Surrogate-model predictions

estimated HSE06 run on m-HfO2, complex of fluorine on the oxygen site and rhenium on the hafnium site (remark: shallow levels aren't counted) finished: ε(+2/+1) measured down from the conduction band edge = 2.32 eV
surrogate HSE06 run on quartz (SiO2) (P3221), Na_Si-H_i pair (remark: shallow levels aren't counted) finished: ε(0/-1) measured down from the conduction band edge = 5.38 eV
ML-HSE06 run on monoclinic ZrO2 (P21/c), Ba on Zr's site next to interstitial vanadium (V, which isn't a vacancy) (remark: shallow levels aren't counted) finished: (3+/+) charge transition level below the CBM = 4.29 eV
ML-estimated HSE06 run on zinc-blende AlAs, nearest-neighbour pair of a single Cd atom replacing Al and the Cl_As substitutional defect (remark: shallow levels aren't counted) finished: energy of the +1/0 transition below the conduction band bottom = 0.36 eV
ML-estimated HSE06 run on α-Al2O3 (R-3c), N_O-W_Al complex (remark: shallow levels aren't counted) finished: transition level below conduction band (+3/+2) = 7.61 eV
surrogate HSE06 run on bixbyite In2O3 (Ia-3), first-neighbour pair formed by C at a site normally held by In and the V_In defect (remark: shallow levels aren't counted) finished: depth of the +1/0 level below the CBM = 0.77 eV
ML-predicted HSE06 run on germanium, nearest-neighbor pair of a Cr atom at an interstitial site and a V_Ge vacancy (remark: shallow levels aren't counted) finished: depth of the 0/-1 level below the CBM = 0.57 eV
ML-estimated HSE06 run on zinc-blende InP (F-43m), nearest-neighbor pair of a Cr_i interstitial and a Co atom at an interstitial site (remark: shallow levels aren't counted) finished: +3/+2 transition level relative to the CBM (downward) = 1.25 eV
surrogate HSE06 run on 4H-SiC, Na on C's site next to S on Si's site (remark: shallow levels aren't counted) finished: charge transition level (0/-1) below the conduction band minimum = 0.61 eV
ML-estimated HSE06 run on CaF2 (Fm-3m), Re_Ca substitutional defect with substitutional Mg on the Ca site as its nearest neighbour (remark: shallow levels aren't counted) finished: distance of the -1/-2 level below the conduction band = 0.64 eV
ML-estimated HSE06 run on ZnTe (F-43m), nearest-neighbour configuration of Sn at a site normally held by Zn and the Y-on-Zn substitution (remark: shallow levels aren't counted) finished: +3/+1 level below the conduction band minimum = 1.59 eV